Neural-network predictions (not simulated directly).

Calculations on orthorhombic intermetallic Ba2SrGa2 in #71 with ML-r2SCAN, quasi-harmonic to first order yield a mean linear thermal expansion at 300 K by r2SCAN of 19.5 10⁻⁶/K. With ML-r2SCAN, quasi-harmonic to first order, we obtain for trigonal scandium manganese silicide ScMnSi2 in #143 a mean linear thermal expansion at 300 K by r2SCAN of 11.5 10⁻⁶/K. With ML-r2SCAN, quasi-harmonic to first order, we obtain for orthorhombic intermetallic Pd3CuGa in #65 a mean linear thermal expansion at 300 K by r2SCAN of 13.4 10⁻⁶/K. Calculations on Ca8AgN4 in I4/m with ML-r2SCAN, quasi-harmonic to first order yield a mean linear thermal expansion at 300 K by r2SCAN of 13.4 10⁻⁶/K. Calculations on monoclinic Zn6Nb3Ti4Ta3B6 in #4 with ML-DFT (r2SCAN) yield a mean linear thermal expansion at 300 K of 7.5 ppm/K. With ML-DFT (r2SCAN), we obtain for tetragonal Mn2As3Pt15Se25 in #123 a mean linear thermal expansion at 300 K of 7.5 ppm/K. With ML-r2SCAN, quasi-harmonic to first order, we obtain for tetragonal yttrium palladium germanide YPd2Ge2 in #139 a mean linear thermal expansion at 300 K by r2SCAN of 13.0 10⁻⁶/K. With ML-DFT (r2SCAN), we obtain for orthorhombic V12Si3Ni8S16 in #31 a mean linear thermal expansion at 300 K of 9.6 ppm/K. With ML-DFT (r2SCAN), we obtain for monoclinic intermetallic Rh3Zn2In2 in #12 a mean linear thermal expansion at 300 K of 12.3 ppm/K. Calculations on rhombohedral hafnium tin carbide Hf6SnC in #148 with ML-DFT (r2SCAN) yield a mean linear thermal expansion at 300 K of 6.9 ppm/K. With ML-r2SCAN+rVV10, quasi-harmonic to first order, we obtain for orthorhombic SrB4S7 in #31 a mean linear thermal expansion at 300 K by r2SCAN of 9.2 10⁻⁶/K. Calculations on hexagonal Mn6Ge2P in #189 with ML-DFT (r2SCAN) yield a mean linear thermal expansion at 300 K of 15.1 ppm/K.